Estimated by a model fitted to DFT

ML-predicted HSE06 predicts that C-vacancy-assisted migration of C-site vanadium in C (carbon) in No. 227 (diamond-cubic, neutral charge state) has a migration barrier of 7.92 eV.
estimated r2SCAN predicts that interstitial Sn (Snᵢ) diffusion in ZnSe (zinc selenide) in No. 216 (zinc-blende, 2+ charge state) has a migration barrier of 0.96 eV.